Surrogate-model predictions

According to estimated r2SCAN+rVV10, the Pt₂Ge₃(100) (Pnma)/MnBi(101̄0) (P6₃/mmc) interface has a work of interfacial separation of 1.89 J/m².
At the estimated r2SCAN+rVV10 level, the TiAl₃(101) (I4/mmm)/TaIrTe₄(001) (Pmn2₁) interface shows a work of interfacial separation of 1.14 J/m².
According to estimated r2SCAN+rVV10, the LaRh(010) (Cmcm)/Be(0001) (P6₃/mmc) interface has a work of interfacial separation of 2.22 J/m².
According to estimated r2SCAN+rVV10, Fm-3m Ir(111) on P-62m NaO(0001) (remark: this method failed a lab check: work of separation) has a work of interfacial separation of 1.03 J/m².
At the estimated r2SCAN+rVV10 level, the Cu(110) (Fm3̄m)/Hf(0001) (P6₃/mmc) interface shows a work of interfacial separation of 3.83 J/m².
According to estimated r2SCAN+rVV10, the WO₃(001) (P4/nmm)/AgScSe₂(101̄2) (P3̄m1) interface has a work of interfacial separation of 0.44 J/m².
At the estimated r2SCAN+rVV10 level, the ScB₁₂(110) (Fm3̄m)/YPd₃(111) (Pm3̄m) interface shows a work of interfacial separation of 3.47 J/m².
According to estimated r2SCAN+rVV10, the Y₄C₅(010) (Pbam)/TbNiSb(110) (F4̄3m) interface (remark: this method failed a lab check: work of separation) has a work of interfacial separation of 2.33 J/m².
According to estimated r2SCAN+rVV10, the V₆Si₅(011) (Ibam)/TaB(010) (Cmcm) interface has a work of interfacial separation of 4.75 J/m².
According to estimated r2SCAN+rVV10, the CrSb(0001) (P6₃/mmc)/TaTe₄(100) (P4/mcc) interface has a work of interfacial separation of 1.33 J/m².
At the estimated r2SCAN+rVV10 level, the ZnTe(110) (F4̄3m)/CsPbBr₃(110) (Pm3̄m) interface shows a work of interfacial separation of 0.31 J/m².
According to estimated r2SCAN+rVV10, the MgTe₂O₅(010) (Pbcn)/TiO₂(100) (P4₂/mnm) interface has a work of interfacial separation of 0.57 J/m².
According to estimated r2SCAN+rVV10, the ZrTe₂(0001) (P3̄m1)/CsCuO(100) (Cmcm) interface (remark: this method failed a lab check: work of separation) has a work of interfacial separation of 0.47 J/m².
At the estimated r2SCAN+rVV10 level, the Nb₆C₅(110) (C2/m)/Pt(100) (Fm3̄m) interface shows a work of interfacial separation of 4.6 J/m².
According to estimated r2SCAN+rVV10, the Mn₂Au(103) (I4/mmm)/CuGaSe₂(110) (I4̄2d) interface (remark: this method failed a lab check: work of separation) has a work of interfacial separation of 1.51 J/m².
At the estimated r2SCAN+rVV10 level, the ZrO₂(111) (Fm3̄m)/Na₂PtO₂(001) (Immm) interface shows a work of interfacial separation of 0.71 J/m².